Estimated by a model fitted to DFT

P21/c Pt5Se4(001) on Fm-3m NdTe(100) was studied in surrogate r²SCAN+rVV10, where its work of separation equals 1.58 J/m².
Within surrogate r²SCAN+rVV10, Pmc21 InGaN2(100) [wurtzite (11-20)] on Fd-3m C(100) is found to have a work of separation of 4.55 J/m².
Within surrogate r²SCAN+rVV10, Hf<sub>2</sub>Te(001) [C2/m] deposited on Bi<sub>2</sub>O<sub>2</sub>S(021) [Pnnm] (remark: this method failed a lab check: work of separation) is found to have a work of separation of 0.91 J/m².
Zr<sub>5</sub>Ge<sub>3</sub>(10-10) [P6<sub>3</sub>/mcm] deposited on TiO<sub>2</sub>(112) [I4<sub>1</sub>/amd] was studied in surrogate r²SCAN+rVV10 (remark: this method failed a lab check: work of separation), where its work of separation equals 2.4 J/m².
Within surrogate r²SCAN+rVV10, Ti<sub>6</sub>Ge<sub>5</sub>(011) [Ibam] deposited on RbNdSe<sub>2</sub>(0001) [R-3m] (remark: this method failed a lab check: work of separation) is found to have a work of separation of 0.38 J/m².
Cs(110) [Im-3m] deposited on Pd<sub>3</sub>B(001) [Pnma] was studied in surrogate r²SCAN+rVV10, where its work of separation equals 1.23 J/m².
Within surrogate r²SCAN+rVV10, P63/mmc Ti2GaC(0001) on P4/nmm InBi(001) is found to have a work of separation of 2.59 J/m².
Within surrogate r²SCAN+rVV10, DyH<sub>2</sub>(111) [Fm-3m] deposited on Ta<sub>3</sub>B<sub>2</sub>(110) [P4/mbm] is found to have a work of separation of 2.9 J/m².